formula, symmetry, case, theory, remark, result
Ba2NbNO8, "Cmmm, orthorhombic", -, ML-DFT (r2SCAN), -, estimated band gap Eg 2.14 eV
BiGa3O6, "P21/c, monoclinic", "point defect Te_Bi, growth conditions giving the lowest defect formation energy", ML-r2SCAN with HSE06 band edges, further charges may be stable, formation energy with the Fermi level at midgap 0.71 eV